Rough figures, taken from calculations and perturbed at random

Task: estimate the approximate HSE result for the In-Sn pair (InHf–SnHf) in monoclinic HfO2.
Answer: (-/3-) transition level above the valence band 4.83 eV